Surrogate-model predictions

estimated HSE06 hybrid DFT run on 3C-SiC, complex of the Li interstitial and a Ti dopant on a C site finished: binding energy E_b for neutral pair from neutral constituents (> 0 is attractive) = 0.51 eV
ML-predicted HSE06 hybrid DFT run on HfO2 [Pca21], N on O's site next to Sc on Hf's site finished: binding energy E_b for N(O)⁺ + Sc(Hf)⁻ → (N(O)–Sc(Hf))⁰ (> 0 is attractive) = 0.36 eV
ML-estimated HSE06 hybrid DFT run on sinoite (Si2N2O), complex of a Na dopant on a Si site and a Be dopant on a Si site (remark: shallow levels aren't counted) finished: (−/2−) CTL above the VBM = 2.28 eV
estimated HSE06 hybrid DFT run on cubic Sc2O3 [Ia-3, cubic], complex of an Y dopant on a Sc site and a B dopant on a Sc site (remark: shallow levels aren't counted) finished: (0/2−) CTL above the VBM = 5.32 eV
ML-estimated r2SCAN meta-GGA run on zircon-type ZrSiO4, As interstitial migration, 1- charge state finished: migration barrier = 0.55 eV
surrogate HSE06 hybrid DFT run on beta-Si3N4 [P63/m], vacancy of N next to a vacancy of N (remark: shallow levels aren't counted) finished: (−/2−) CTL above the VBM = 3.48 eV
estimated HSE06 hybrid DFT run on zinc-blende GaAs, complex of a Se dopant on an As site and an O dopant on an As site finished: binding energy E_b for p-type limit, E_F = E_v (> 0 is attractive) = -0.15 eV
ML-predicted HSE06 hybrid DFT run on wurtzite AlN [P63mc], Hf on Al's site next to Sn on Al's site (remark: shallow levels aren't counted) finished: (−/2−) CTL above the VBM = 5.39 eV